These calculated values have been blurred a little, so none is exact

{"formula": "monoclinic HfO2", "case": "Lu in place of one Hf atom paired with an Y atom occupying a Hf site", "xc": "approximate HSE06", "pair binding energy (Lu_Hf(0) + Y_Hf(0) → Lu_Hf–Y_Hf(0)) [eV]": 1.32}